Machine-learning estimates for known or invented materials:

We ran ML-r2SCAN+U+rVV10 on Ba3O5V (I4/mcm) and found that its formation energy is -2.99 eV per atom.
We ran ML-DFT-r2SCAN on Ag4Al12Ge8Sr13 (P-3m1) and found that its formation energy is -0.49 eV per atom.
When Mn2CuBe7Al2 (R-3m) is calculated with ML-DFT-r2SCAN, the formation energy is -0.15 eV per atom.
We ran ML-r2SCAN+rVV10 on C2H16B9P (P21) and found that its formation energy is -0.05 eV per atom.